Estimates, from a fitted model

For each compound: ML-estimated ΔH_f [eV per atom]; ML-estimated volume per atom V₀ [Å³]; ML-estimated bulk modulus [GPa]; ML-estimated shear modulus [gigapascals]
ZrCs2I6: -1.5 43.9 11 6.3
Sc5S3: -1.6 19.28 90 49
BaI2H4S2: -0.8 24.0 14 6.5
LiSb: -0.44 22.5 29 15
Rh2Se3: -0.46 17.83 120 56
Sn0.9Ga0.1O2: -2.0 11.64 210 100
CoMn8: -0.08 12.61 110 74
PSe2: -0.16 26.8 16 9